Surrogate-model predictions

Q: What does estimated HSE06 give for Y on Hf's site next to interstitial O in monoclinic HfO2 (remark: shallow levels aren't counted)?
A: The thermodynamic -1/-3 level above the valence band is 2.69 eV.